* InGaP2(100) [P-4m2] [zincblende (110)]/copper gallium sulfide (103) [I-42d] heterostructure: ML-r2SCAN+rVV10 with HSE06 band edges valence offset (film less substrate) 0.14 eV